- amorphous B44Al43Si9Ba4 oxynitride with 19% N: ML-r²SCAN with HSE06's shift (remark: a learned potential made the glass; this method failed a lab check) predicted Tauc gap 5.6 eV
- glassy HfLaO$_x$N$_y$ (Hf:La = 96:4, O:N = 85:15): ML-r²SCAN with HSE06's shift (remark: a learned potential made the glass; this method failed a lab check) predicted Tauc gap 4.1 eV
- glassy Ge$_{0.42}$Te$_{0.18}$S$_{0.4}$: ML-r²SCAN with HSE06's shift (remark: a learned potential made the glass; this method failed a lab check) predicted Tauc gap 0.9 eV
- amorphous Si44Al39P17 oxynitride with 40% N: ML-r²SCAN with HSE06's shift (remark: a learned potential made the glass; this method failed a lab check) predicted Tauc gap 5.4 eV
- glassy In$_{0.19}$Ag$_{0.17}$Te$_{0.17}$Se$_{0.47}$: ML-r²SCAN with HSE06's shift (remark: a learned potential made the glass; this method failed a lab check) predicted Tauc gap 0.8 eV
- amorphous La41Ta38Te21 oxide: ML-r²SCAN with HSE06's shift (remark: a learned potential made the glass; this method failed a lab check) predicted Tauc gap 4.3 eV
- glassy As$_{0.09}$Sb$_{0.28}$Te$_{0.15}$Se$_{0.48}$: ML-r²SCAN with HSE06's shift (remark: a learned potential made the glass; this method failed a lab check) predicted Tauc gap 1.1 eV
- glassy Al$_{0.74}$B$_{0.26}$O$_{1.5}$: ML-r²SCAN with HSE06's shift (remark: a learned potential made the glass; this method failed a lab check) predicted Tauc gap 6.1 eV
- amorphous Si68Mg32 oxynitride with 50% N: ML-r²SCAN with HSE06's shift (remark: a learned potential made the glass; this method failed a lab check) predicted Tauc gap 5.0 eV
- amorphous Zr82Al18 oxynitride with 50% N: ML-r²SCAN with HSE06's shift (remark: a learned potential made the glass; this method failed a lab check) predicted Tauc gap 3.1 eV
- glassy Ti$_{0.64}$Sn$_{0.36}$O$_2$: ML-r²SCAN with HSE06's shift (remark: a learned potential made the glass; this method failed a lab check) predicted Tauc gap 3.9 eV
- glassy Ti$_{0.8}$Al$_{0.15}$B$_{0.05}$O$_{1.9}$: ML-r²SCAN with HSE06's shift (remark: a learned potential made the glass; this method failed a lab check) predicted Tauc gap 4.0 eV
- glassy Sn$_{0.45}$Nb$_{0.37}$W$_{0.18}$O$_{2.365}$: ML-r²SCAN with HSE06's shift (remark: a learned potential made the glass; this method failed a lab check) predicted Tauc gap 3.9 eV
- glassy Si$_{0.51}$Mg$_{0.49}$O$_{1.51}$: ML-r²SCAN with HSE06's shift (remark: a learned potential made the glass; this method failed a lab check) predicted Tauc gap 5.9 eV
- amorphous Sb39S33Te20Se8: ML-r²SCAN with HSE06's shift (remark: a learned potential made the glass; this method failed a lab check) predicted Tauc gap 1.2 eV
- glassy As$_{0.12}$Se$_{0.88}$: ML-r²SCAN with HSE06's shift (remark: a learned potential made the glass; this method failed a lab check) predicted Tauc gap 1.5 eV